In place of calculations or measurements, all entries below give a machine-learned model's estimate of what the named method would yield. Some random noise has been added.

Applied to Ni(111) bonded to TaN-ended TaN(11-21) (ε-TaN structure) with oxygen impurities at 5.7e14 cm⁻² in between (remark: not checked against measurements), estimated r2SCAN meta-GGA gives the work of separation (relaxed, with the impurity staying on whichever surface gives the lower energy) as 1.16 J/m^2.
For an extra silver atom between lattice sites added to a vacancy decorated with one P on adjacent substitutional sites in Si-I (remark: all defects neutral), the interstitial trapping energy at the estimated HSE06 hybrid DFT level of theory is 4.64 eV.
The short answer is that the estimated HSE06 hybrid DFT binding energy Eb for neutral defects (energy cost of separating the pair) for the C–F complex (C_i–F_i) in ceria (CeO2) (Fm-3m, no. 225) is 1.6 eV.
The estimated HSE06 hybrid DFT value of the binding energy (positive if they attract) (between neutral defects) for a $\mathrm{V_{O}}$-$\mathrm{Ti_{i}}$ pair in quartz-type germanium dioxide is about 1.5 eV.
The estimated r2SCAN meta-GGA prediction for the interfacial work of separation (both surfaces relaxed, impurity retained by the one that binds it more strongly) of Pd(111) deposited over 9.7e14 atoms/cm² of boron on S-ended Ti2SC(0001) (211 MAX type) (remark: not checked against measurements) is 1.1 J/m^2.
The estimated HSE06 hybrid DFT data give the incremental binding energy (separate cluster and interstitial minus the combined complex, all neutral) for the defect in diamond cubic Si (Fd-3m) made by adding one tungsten atom in an interstitial position to a vacancy decorated with three Zn on adjacent substitutional sites as 2.4 eV.
If you need the impurity-modified work of separation for Ag(001) bonded to Al2O3(0001) (corundum structure) with 1.0e15 atoms/cm² of boron in between (remark: not checked against measurements), estimated r2SCAN meta-GGA gives about 0.6 J/m^2.
The estimated r²SCAN+rVV10 prediction for the relaxed adhesion energy (work per area to split the interface, minimized over which surface keeps the impurity) of ZrC(001) (rock salt type) covered first with phosphorus at a coverage of 0.89 ML and then with Ga(010) (remark: this method has passed no lab check, and failed one on pairs that react) is 0.9 J/m^2.
Estimated r²SCAN+rVV10 | a film of Sr(111) on W2B(101) (CuAl2 type) with 1.1e15 oxygen atoms per square centimetre at the interface (remark: this method has passed no lab check, and failed one on pairs that react) | work of adhesion (energy per area to part the interface into relaxed surfaces, leaving the impurity where the energy is lower) | 1.7 J/m^2
The estimated r2SCAN meta-GGA result for the interfacial work of separation of Ni(111) bonded to Hf-ended SrHfO3(010) (orthorhombic perovskite type) with 6.0e14 silicon atoms per square centimetre in between (remark: not checked against measurements) is 0.9 J/m^2.
Estimated interfacial segregation energy for nitrogen occupying one Ge site at the plane of contact between ScGe (CrB type) and Ge(111) (remark: an idealized interface) (estimated r2SCAN meta-GGA): -2.6 eV.
The short answer is that the estimated r2SCAN meta-GGA segregation energy (dopant energy at the best interface site minus that inside the semiconductor) for an interface between PtTe2 (relaxed from COD 1537197) and Si(110) containing an extra manganese atom between lattice sites (remark: an idealized interface) is about -0.9 eV.
Note on an interstitial platinum atom placed at the Mo (bcc)-on-Si(111) interface (remark: an idealized interface): solute segregation energy (energy with the dopant at its preferred interface site less that with it in the semiconductor) with estimated r2SCAN meta-GGA is about -2.3 eV.
The short answer is that the estimated HSE06 hybrid DFT total binding energy for the vacancy-dopant cluster Al3SV in diamond-cubic Ge (Fd-3m) (remark: all defects neutral) is about 3.7 eV.
Note on a vacancy of Ge next to Pd on Ge's site in zinc-blende SiGe (F-43m, an ordered alloy): E_b (neutral pair from neutral constituents, energy released on pairing) with estimated HSE06 hybrid DFT is 2.22 eV.
The association energy (> 0 is attractive) for neutral pair from neutral constituents for a pair made of a Sb atom occupying an O lattice site and a C atom occupying an O lattice site in cubic Y$_{2}$O$_{3}$, according to estimated HSE06 hybrid DFT, is 1.71 eV.
